Estimated by a model fitted to DFT

- zinc-blende GaP, nearest-neighbour configuration of the W_Ga substitutional defect and Zr substituting for Ga: surrogate HSE06 fixed-charge binding energy (q = +3) -0.59 eV
- β-Ga2O3, complex of Mg at a Ga site and Mo at a Ga site: ML-predicted HSE06 neutral complex dissociation energy 2.84 eV
- crystalline InGaZnO4, with Ga and Zn ordered in rows, Si on the O sublattice immediately neighbouring Mn on the Zn sublattice: estimated HSE06 binding energy (positive if they attract) (Fermi level at the conduction band's bottom) 0.35 eV
- rutile GeO2 [P42/mnm], complex of fluorine replacing an oxygen atom and titanium substituting for germanium: ML-predicted HSE06 binding energy (positive if they attract) (Fermi level at mid-gap) 0.12 eV
- CaF2 [Fm-3m], Re on Ca's site next to interstitial Co: surrogate HSE06 stabilization energy of the pair in Re_Ca(-2) + Co_i(-1) → Re_Ca–Co_i(-3) 0.97 eV
- monoclinic HfO2, C_O-Fe_Hf complex: ML-estimated HSE06 binding energy evaluated at the host's own trapped hole's level 0.54 eV
- zinc-blende CdTe, first-neighbour pair formed by Ti at a site normally held by Cd and As occupying one Te site: ML-estimated HSE06 complex binding energy with E_F at the conduction band's bottom 0.22 eV
- zinc-blende GaAs, Sb atom occupying a Ga site paired with substitutional Zn on the Ga sublattice: surrogate HSE06 binding energy (positive if they attract) (between neutral defects) 1.91 eV
- hexagonal La2O3, Fe on La's site next to interstitial O: ML-HSE06 binding energy, neutral complex from neutral partners 0.25 eV
- theta-Al2O3 [C2/m], Be_Al-Ti_Al complex: estimated HSE06 binding energy of the -2 complex -0.35 eV
- germanium, O on Ge's site next to Zn on Ge's site: ML-HSE06 charge-conserving binding energy for O_Ge(+1) + Zn_Ge(-2) → O_Ge–Zn_Ge(-1) 1.46 eV
- monoclinic ZrO2 [P21/c], In substituting for Zr adjacent to the Al_Zr substitutional defect: ML-HSE06 fixed-charge binding energy for Al_Zr(-1) + In_Zr(-1) → Al_Zr–In_Zr(-2) 0.02 eV
- Hf0.5Zr0.5O2 in hafnia's polar orthorhombic form, with Hf and Zr in alternate (001) planes, Ge at a Zr site paired with Hf in place of one Zr atom: ML-estimated HSE06 complex binding energy, Ge_Zr(+1) + Hf_Zr(0) → Ge_Zr–Hf_Zr(+1) 0.07 eV
- β-SiC, N on Si's site next to S on Si's site: ML-estimated HSE06 pair binding energy (N_Si(0) + S_Si(+1) → N_Si–S_Si(+1)) 1.31 eV
- SiGe, ordered as zinc blende (the real alloy is random), extra, interstitial Fe atom paired with interstitial O: ML-estimated HSE06 binding energy (attraction positive) for Fe_i(0) + O_i(0) → Fe_i–O_i(0) 0.39 eV
- silicon, Mg atom occupying a Si site next to a Cr_i interstitial: ML-estimated HSE06 E_B (neutral) 2.29 eV
- wurtzite GaN, Cl-on-N substitution adjacent to one Al atom in place of a host Ga atom: ML-HSE06 neutral binding energy 0.15 eV
- cubic Y2O3 [Ia-3], interstitial N atom adjacent to an interstitial Cu atom: ML-predicted HSE06 binding energy (Fermi level at mid-gap) 0.87 eV
- h-boron nitride, fluorine in an interstitial position adjacent to vanadium in an interstitial position: estimated DFT-HSE06 binding energy (positive if they attract) (F_i(-1) + vanadium_i(0) → F_i–vanadium_i(-1)) 0.93 eV
- cubic diamond (C), Ge on C's site next to Sb on C's site: ML-HSE06 complex binding energy, Ge_C(0) + Sb_C(+1) → Ge_C–Sb_C(+1) -2.87 eV
- β-Si3N4, complex of Al in place of one Si atom and an O_N substitution: surrogate HSE06 fixed-charge binding energy (q = 0) 1.3 eV
- molybdenite (MoS2) [P63/mmc], Be on Mo's site next to interstitial N: ML-HSE06 fixed-charge binding energy (q = 0) 1.8 eV
- bulk 2H-WS2, B on W's site next to O on S's site: ML-HSE06 stabilization energy of the pair in B_W(-3) + O_S(0) → B_W–O_S(-3) 0.07 eV
- zinc-blende GaSb, 1NN complex of the F-on-Sb substitution with the Ga_i defect: surrogate HSE06 binding energy (positive if they attract) (between neutral defects) 2.15 eV